# Estimates from a network trained on simulations for real and hypothetical materials

solid solution of gold in platinum at a temperature of 550 K | ML-r2SCAN meta-GGA | grain boundary segregation free energy: -0.17 eV
Sn5Te6 (space group R-3m) | ML-r²SCAN+rVV10 | modulus of rigidity: 12.5 GPa
BaF3K (space group P-6m2) | ML-PBE0 | optical dielectric constant: 2.04
amorphous (TiO2)0.851(La2O3)0.092(Nb2O5)0.057 | ML-r²SCAN with HSE06's shift (remark: a learned potential made the glass; this method failed a lab check) | predicted Tauc gap energy ET: 4.14 eV
CaCr3Li4O12 (space group I4cm) | ML-HSE06 hybrid DFT | predicted energy gap: 3.79 eV
LaGaO3/Sr0.5Ca0.5Zr0.5Hf0.5O3 heterostructure grown on LaAl0.25Sc0.75O3(001) | an ML model of a dielectric-dependent hybrid+SOC (remark: this method failed a lab check) | valence-band offset (first layer minus the second layer): 0.52 eV
Al4B2GeS4Se (space group Cc) | ML-r2SCAN meta-GGA | formation energy per atom: -0.68 eV atom⁻¹
amorphous N26Mg68H6 at 2.984 g/cm³ | ML-r²SCAN+rVV10 (remark: a learned potential made the glass) | formation energy: -0.29 eV atom⁻¹
(101)-oriented HfO6Si2 surface (space group P42/mnm) | an ML model of the study of adsorption in HSE06 (starting from r²SCAN's structures) | S adsorption energy (HSE06): 1.35 eV
AlBi8In7O24 (space group C2) | ML-r2SCAN meta-GGA (remark: without LO-TO splitting) | highest optical phonon frequency at Γ: 679 cm⁻¹
ordered Hg0.5Zn0.5Te (space group P-4m2) | ML-r²SCAN+rVV10 | average linear thermal expansion coefficient at room temperature: 6.6 ppm/K
Bi (space group R-3m), dilute Si impurity | ML-r²SCAN+rVV10 | heat of solution ΔH_sol from the pure element: 1.23 eV
Ir9NTi (space group R-3m) | ML-HSE06 hybrid DFT | predicted energy gap: 0.00 eV
Gd2SeBr2 (space group R-3m) | ML-r²SCAN+rVV10 | formation energy per atom: -2.01 eV atom⁻¹
amorphous SiO2/HfO2 stack with an oxide layer whose cations are 50% indium and 50% lutetium at a combined areal density of 10.9×10¹⁴ cm⁻² | ML-r2SCAN meta-GGA (remark: a learned potential made the glass; this method failed a lab check; the HfO2 is largely crystalline) | ΔVt: -0.171 V
O9Pa2Ti2 (space group Pmmn) | ML-r2SCAN meta-GGA | modulus of rigidity: 68 GPa
(112)-oriented La3MgZn2 surface (space group P4/mmm) | ML-r2SCAN meta-GGA | electron work function: 3.06 eV
Al0.25Ga0.75As/In0.5Al0.5P heterostructure grown on GaAs(001) | ML-HSE06+SOC (remark: this method failed a lab check) | conduction-band offset (second layer minus the first layer): -0.06 eV
amorphous Ta57Sb43 oxide | ML-HSE06 hybrid DFT (remark: a learned potential made the glass) | predicted electronic band gap taking tail states into account: 4.24 eV
O5Rb3Re (space group P2/c) | ML-r2SCAN meta-GGA | hole effective mass: 20.6 m0
(01-11)-oriented Al2F9Ga surface (space group P-3m1), from the bulk band edges | ML-r²SCAN+U | IP: 11.68 eV
BiGeS4 (space group P-1), Ge vacancy | ML-r²SCAN with HSE06 band edges (remark: further charges may be stable) | transition level ε(0/-) measured from the VBM: 1.33 eV
amorphous (Al2O3)0.412(SiO2)0.529(Ta2O5)0.059 | ML-HSE06 hybrid DFT (remark: a learned potential made the glass) | predicted electronic band gap taking tail states into account: 5.34 eV
amorphous Si0.91B0.06Al0.03O1.35N0.403 | ML-r²SCAN+rVV10 (remark: a learned potential made the glass) | formation energy: -2.42 eV atom⁻¹